ML-r2SCAN+rVV10 predicts that Au(001) on MoSi-ended Mo3Si(001) (A15 structure) (remark: this method failed a lab check) has a W_sep of 3.12 J m⁻².